Within ML-r2SCAN+rVV10, bilayer Zn2Al2Te5 (remark: this method failed a lab check) is found to have an interfacial work of separation of 0.265 J/m^2.
Within ML-GGA-PBEsol, CaYHf2N4 in R-3m is found to have an E_f of -1.82 eV per atom.